crystal & symmetry & theory & maximum sphere-projected spin moment [μB] \\
\hline
BiMnSe2Br & C2/m & ML-r²SCAN & 4.41 \\
Cs3NiF7 & P4/mbm & ML-r2SCAN+U & 1.13 \\
Na4Pa3UN8 & R-3m & ML-r²SCAN & 0.89 \\
V3CoO9 & P2/m & ML-r2SCAN+U+rVV10 & 2.26 \\
orthorhombic Co₂Mn₂HfSr₄O₁₂ & C222₁ & ML-r2SCAN+U & 2.83 \\
cubic Mn₆H₄PtO₁₃ & Fm3̄m & ML-r2SCAN+U & 3.66 \\
monoclinic Hg₆Ni₃Cr₂Se₅S₅ & C2/m & ML-r²SCAN & 2.68 \\
orthorhombic Mn₅Ge₃ & Cmcm & ML-r²SCAN & 3.59 \\
tetragonal MnCa₃S₅ & I4/mcm & ML-r2SCAN+rVV10 & 2.78 \\
cubic Al₂CoTa₃N & Fd3̄m & ML-r²SCAN & 0.63 \\
K2CoSe2 & Ibam & ML-r2SCAN+rVV10 & 2.31 \\
cubic RhCo₂Ba₃O₉ & Pm3̄m & ML-r2SCAN+U & 2.76 \\
trigonal Ga₂Co₂Pd₂C & P3̄m1 & ML-r²SCAN & 0.98 \\
orthorhombic Mn₂La₅C₇ & Cmmm & ML-r²SCAN & 2.66 \\
trigonal OsFe₂Ga₃S₉ & P3̄m1 & ML-r2SCAN+U & 3.18 \\
orthorhombic Ru₃W₃B₄ & Amm2 & ML-r²SCAN & 0.38 \\
monoclinic ZnMn₂C & C2/m & ML-r²SCAN & 2.75 \\
orthorhombic UAgTlSe₃ & Cmcm & ML-r2SCAN+rVV10 & 2.04 \\
monoclinic Ti₂V₂Nb & C2/m & ML-r²SCAN & 1.31 \\
tetragonal Zr₂RhPIr₂Al₂ & P4̄m2 & ML-r²SCAN & 0.35 \\
trigonal PuB₁₂F₁₂ & P31c & ML-r²SCAN & 4.96 \\
orthorhombic SnCoAg & Pnma & ML-r²SCAN & 1.53 \\
FeMoF6 & P2/c & ML-r2SCAN+U+rVV10 & 4.03 \\
tetragonal MoTl₂Br₆ & I4/mmm & ML-r2SCAN+U+rVV10 & 1.59 \\